ML-r²SCAN+rVV10 predicts that the NbN(110)/RuAl(110) interface (remark: this method failed a lab check) has an ideal work of separation (W_sep) of 3.72 J/m^2.